{"formula": "TlON", "sg": "C2/m, #12", "xc": "ML-r2SCAN shifted to the HSE06 gap", "birefringence at a wavelength of 589 nm": 0.5}
{"formula": "Rb₃MoS₃F₃", "sg": "R3, #146", "xc": "ML-r2SCAN shifted to the HSE06 gap", "birefringence at a wavelength of 589 nm": 0.4}
{"formula": "NaSc(CN₂)₂", "sg": "Pbcn, #60", "xc": "ML-r2SCAN shifted to the HSE06 gap", "birefringence at a wavelength of 589 nm": 0.6}
{"formula": "Sc₄Cr₅MoO₂₄", "sg": "C2/c, #15", "xc": "ML-r2SCAN+rVV10 shifted to the HSE06 gap", "birefringence at a wavelength of 589 nm": 0.04}
{"formula": "Cs₃WCl₂F₆", "sg": "C2/m, #12", "xc": "ML-r2SCAN+U shifted to the HSE06 gap", "birefringence at a wavelength of 589 nm": 0.05}
{"formula": "Li₂Y₂NpS₆", "sg": "C2/m, #12", "xc": "ML-r2SCAN+rVV10 shifted to the HSE06 gap", "birefringence at a wavelength of 589 nm": 0.17}
{"formula": "S₄H₈BF₄N₅", "sg": "P1̄, #2", "xc": "ML-r2SCAN+rVV10 shifted to the HSE06 gap", "birefringence at a wavelength of 589 nm": 0.4}
{"formula": "CaGe₄(AsO₄)₆", "sg": "R3̄, #148", "xc": "ML-r2SCAN shifted to the HSE06 gap", "birefringence at a wavelength of 589 nm": 0.008}